Estimated by a model fitted to DFT

We ran estimated DFT-HSE06 on the beryllium–yttrium complex (Be<sub>i</sub>–Y<sub>Zr</sub>) in ordered Hf<sub>0.5</sub>Zr<sub>0.5</sub>O<sub>2</sub> (Pc, no. 7) (ordered alloy) (remark: shallow levels aren't counted) and found that its transition level above valence band (-1/-3) is 5.41 eV.